Estimates for ideal, clean interfaces

Fm-3m RbCl(100) on Fm-3m PbTe(100) was studied in ML-r2SCAN+rVV10, where its work of separation equals 0.4 J/m².